Surrogate-model predictions

## w-AlN, Al_N-Mn_i pair
ML-predicted HSE06 results
remark: shallow levels aren't counted
E(-1/-2) − E_VBM: 5.07 eV

## cuprite Cu2O, Ge_Cu-La_Cu pair
surrogate HSE06 results
pair binding energy (Ge_Cu(+1) + La_Cu(+1) → Ge_Cu–La_Cu(+2)): -0.02 eV

## 4H-SiC, Nb occupying one Si site as a nearest neighbour of S substituting for C
ML-HSE06 results
neutral binding energy: 1.93 eV

## o-HfO2 (Pca21), nearest-neighbour configuration of the Hf monovacancy and a single Co interstitial
ML-estimated HSE06 results
reaction energy gain for v_Hf(-4) + Co_i(0) → v_Hf–Co_i(-4): 1.62 eV